Values estimated by a neural network for materials that may not exist (not first-principles results)

We ran ML-r2SCAN meta-GGA on SrLaIn$_2$ intermetallic [P2$_1$/m] and found that its ⟨ε$_2$^inter⟩ (800–2500 nm) is 23.
We ran ML-r2SCAN meta-GGA on CaGaB3O7 [Cmme] and found that its integrated molar absorption coefficient of the strongest IR band is 2081 km/mol.